Within ML-r2SCAN meta-GGA, a Ca/AlP(001) Schottky junction is found to have an interfacial energy γ of -1.76 J/m^2.
Er2RhSi2B in Fddd was studied in ML-r2SCAN+rVV10, where its G-modulus equals 69 GPa.